# Predictions of a model fitted to DFT for known or invented materials (not simulated directly)

We ran ML-r2SCAN+rVV10 shifted to the HSE06 gap on Th11O12Te10 in I4/mmm, tetragonal and found that its absorption threshold for vertical transitions at α = 1 μm⁻¹ is 1.63 eV.
We ran ML-r2SCAN shifted to the HSE06 gap on Ca4Mg10Co3H37Ru3 in P-1 and found that its absorption threshold for vertical transitions at α = 1 μm⁻¹ is 2.80 eV.
When TlIF in Pm is calculated with ML-r2SCAN+rVV10 shifted to the HSE06 gap, the absorption threshold for vertical transitions at α = 1 μm⁻¹ is 2.37 eV.
When Sb14H12ClN5 in P-1, triclinic is calculated with ML-r2SCAN+rVV10 shifted to the HSE06 gap, the absorption threshold for vertical transitions at α = 1 μm⁻¹ is 1.36 eV.
When Ba3AgV2O9 in C2/m, monoclinic is calculated with ML-r2SCAN shifted to the HSE06 gap, the absorption threshold for vertical transitions at α = 1 μm⁻¹ is 1.99 eV.
When BaMgCr2O8 in P-3m1, trigonal is calculated with ML-r2SCAN shifted to the HSE06 gap, the absorption threshold for vertical transitions at α = 1 μm⁻¹ is 4.16 eV.
We ran ML-r2SCAN+rVV10 shifted to the HSE06 gap on NaNpH2Br8 in P-1 and found that its absorption threshold for vertical transitions at α = 1 μm⁻¹ is 2.03 eV.
When Ba2Ta2O7 in Cmc2_1, orthorhombic is calculated with ML-r2SCAN shifted to the HSE06 gap, the absorption threshold for vertical transitions at α = 1 μm⁻¹ is 4.94 eV.
We ran ML-r2SCAN shifted to the HSE06 gap on Sr7H12Cl2 in P-6 and found that its absorption threshold for vertical transitions at α = 1 μm⁻¹ is 5.07 eV.
When C12H24MgO2 in P-1 is calculated with ML-r2SCAN+rVV10 shifted to the HSE06 gap, the absorption threshold for vertical transitions at α = 1 μm⁻¹ is 4.68 eV.
We ran ML-r2SCAN+rVV10 shifted to the HSE06 gap on C11H8Br3O7Re in P-1 and found that its absorption threshold for vertical transitions at α = 1 μm⁻¹ is 2.74 eV.
When SrBr2F8 in Cm, monoclinic is calculated with ML-r2SCAN shifted to the HSE06 gap, the absorption threshold for vertical transitions at α = 1 μm⁻¹ is 5.28 eV.